Machine-learning estimates, not calculations

Formula	Functional	Remark	W$_{sep}$ [J m⁻²]
hexagonal Co(0001) grown on foordite SnNb$_{2}$O$_{6}$(001)	ML-predicted r²SCAN+rVV10	this method failed a lab check: work of separation	1.54
tetragonal VNi$_{3}$(101) grown on hexagonal Ru(10$\bar{1}$1)	ML-predicted r²SCAN+rVV10	-	5.85
Pm-3m Pd3Sn(100) on I41/amd Mo2N(101)	ML-predicted r²SCAN+rVV10	-	4.23
hexagonal Ru(10$\bar{1}$0) grown on bcc Mo(111)	ML-predicted r²SCAN+rVV10	-	5.21
hexagonal TaB$_{2}$(10$\bar{1}$1) grown on CrB-type NiB(110)	ML-predicted r²SCAN+rVV10	-	3.15
film of Sr(111) on SnO(001) (litharge structure)	ML-predicted r²SCAN+rVV10	this method failed a lab check: a work of adhesion's change between two substrates	0.58
hexagonal Nb$_{5}$N$_{6}$(0001) grown on trigonal Ti$_{3}$O(0001)	ML-predicted r²SCAN+rVV10	-	3.31
Ba(110) on LiYF4(112) (scheelite structure)	ML-predicted r²SCAN+rVV10	this method failed a lab check: a work of adhesion's change between two substrates	0.48
cubic LaRh$_{2}$(111) grown on monoclinic InTaO$_{4}$(010)	ML-predicted r²SCAN+rVV10	this method failed a lab check: work of separation	2.19
cubic HfN(100) grown on hexagonal NbSi$_{2}$(10$\bar{1}$0)	ML-predicted r²SCAN+rVV10	-	2.72
TaN(11$\bar{2}$0) [P$\bar{6}$m2] grown on cubic ScSb(100)	ML-predicted r²SCAN+rVV10	-	2.23
α-V$_{3}$S(101) grown on hexagonal TaB$_{2}$(0001)	ML-predicted r²SCAN+rVV10	-	4.24